Surrogate-model predictions

| Compound | Symmetry | System | Functional | Remark | Result |
|---|---|---|---|---|---|
| quartz (silicon(IV) oxide) | P3₂21, no. 154 | calcium replacing silicon complexed with copper in an interstitial position (Ca_Si–Cuᵢ) | surrogate HSE06 | - | binding energy (positive if they attract) (Ca_Si(-2) + Cu_i(+1) → Ca_Si–Cu_i(-1)) 2.92 eV |
| rutile tin(IV) oxide | - | Sᵢ diffusion, q=-2 | ML-r²SCAN | - | migration barrier 0.47 eV |
| diamond cubic elemental silicon | - | selenium on a lattice site complexed with copper in an interstitial position (Se_Si–Cuᵢ) | ML-predicted HSE06 | - | binding energy (positive if they attract) (Se_Si(+1) + Cu_i(+1) → Se_Si–Cu_i(+2)) -0.14 eV |
| wurtzite aluminium nitride | P6₃mc, no. 186 | lutetium replacing aluminum complexed with selenium replacing nitrogen (Lu_Al–Se_N) | ML-HSE06 | shallow levels aren't counted | transition level above valence band (0/-1) 5.52 eV |
| zircon-type hafnium(IV) silicate | - | arsenic replacing oxygen complexed with lanthanum replacing hafnium (As_O–La_Hf) | ML-predicted HSE06 | - | binding energy (positive if they attract) (between neutral defects) 2.74 eV |
| ordered Hf₀.₅Zr₀.₅O₂ | Pc, no. 7 | silver replacing zirconium complexed with lithium replacing hafnium (Ag_Zr–Li_Hf), an ordered alloy | ML-estimated HSE06 | shallow levels aren't counted | transition level above valence band (-4/-5) 2.28 eV |
| zinc-blende aluminium arsenide | - | Znᵢ diffusion, q=+2 | estimated r²SCAN | - | migration barrier 0.53 eV |
| ZB gallium monoarsenide | - | magnesium replacing gallium complexed with nickel replacing gallium (Mg_Ga–Ni_Ga) | surrogate HSE06 | shallow levels aren't counted | transition level above valence band (-1/-2) 0.46 eV |
| 4H-SiC | P63mc | Pd on C's site next to S on C's site | ML-HSE06 | - | binding energy (positive if they attract) (Pd_C(-1) + S_C(+1) → Pd_C–S_C(0)) 1.62 eV |
| zinc-blende Si₀.₅Ge₀.₅ | F4̄3m, no. 216 | copper replacing germanium complexed with chromium in an interstitial position (Cu_Ge–Crᵢ), an ordered alloy | ML-predicted HSE06 | shallow levels aren't counted | transition level above valence band (0/-1) 0.48 eV |
| alpha-aluminium oxide | - | hafnium replacing aluminum complexed with iodine replacing oxygen (Hf_Al–I_O) | ML-HSE06 | - | binding energy (positive if they attract) (between neutral defects) 1.95 eV |
| alpha-tin(II) oxide | P4/nmm, no. 129 | aluminum replacing tin complexed with lithium in an interstitial position (Al_Sn–Liᵢ) | estimated HSE06 | - | binding energy (positive if they attract) (Al_Sn(-1) + Li_i(+1) → Al_Sn–Li_i(0)) 0.42 eV |
| rhombohedral perovskite lanthanum aluminum oxide | - | sodium replacing lanthanum complexed with tungsten replacing lanthanum (Na_La–W_La) | ML-estimated HSE06 | - | binding energy (positive if they attract) (between neutral defects) 6.95 eV |
| beta-gallia | - | niobium replacing gallium complexed with titanium replacing gallium (Nb_Ga–Ti_Ga) | surrogate HSE06 | - | binding energy (positive if they attract) (Fermi level at the host's own trapped hole's level) -0.58 eV |
| indium gallium zinc oxide | P2/m, no. 10 | beryllium replacing gallium complexed with the oxygen vacancy (Be_Ga–V_O), an ordered alloy | ML-estimated HSE06 | - | binding energy (positive if they attract) (Be_Ga(-1) + v_O(+2) → Be_Ga–v_O(+1)) 1.43 eV |
| diamond-cubic Ge | Fd-3m | S on Ge's site next to interstitial Ni | ML-predicted HSE06 | - | binding energy (positive if they attract) (S_Ge(+2) + Ni_i(0) → S_Ge–Ni_i(+2)) 0.1 eV |
| cubic Sc2O3 | Ia-3 | As on Sc's site next to Li on Sc's site | surrogate HSE06 | - | binding energy (positive if they attract) (As_Sc(+2) + Li_Sc(-2) → As_Sc–Li_Sc(0)) 1.41 eV |
| periclase (magnesium monoxide) | - | carbon in an interstitial position complexed with the oxygen self-interstitial (Cᵢ–Oᵢ) | surrogate HSE06 | - | binding energy (positive if they attract) (C_i(0) + O_i(0) → C_i–O_i(0)) 1.36 eV |
| monoclinic hafnium dioxide | P2₁/c, no. 14 | aluminum replacing hafnium complexed with nickel in an interstitial position (Al_Hf–Niᵢ) | ML-predicted HSE06 | shallow levels aren't counted | transition level above valence band (+2/+1) 1.54 eV |
| BN | F-43m | Re migration by the interstitial mechanism, zinc-blende, charge +1 | ML-predicted r²SCAN | - | migration barrier 2.17 eV |
| 2H-tungsten(IV) sulfide | P6₃/mmc, no. 194 | lutetium replacing tungsten complexed with rhenium replacing tungsten (Lu_W–Re_W) | ML-HSE06 | - | binding energy (positive if they attract) (Fermi level at the conduction band's bottom) 0 eV |
| bixbyite yttrium(III) oxide | - | calcium replacing yttrium complexed with phosphorus replacing oxygen (Ca_Y–P_O) | surrogate HSE06 | shallow levels aren't counted | transition level above valence band (0/-1) 3 eV |
| B4 zinc monoxide | - | silver replacing zinc complexed with carbon replacing oxygen (Ag_Zn–C_O) | ML-HSE06 | shallow levels aren't counted | transition level below conduction band (+3/+1) 1.3 eV |
| beta-Si3N4 | P63/m | I on N's site next to N on Si's site | estimated HSE06 | shallow levels aren't counted | transition level above valence band (0/-1) 3.33 eV |